At the ML-DFT (r2SCAN) level, the (012) face of yttrium silver silicide (YAg2Si2) [No. 62] shows a work function φ of 4.06 eV.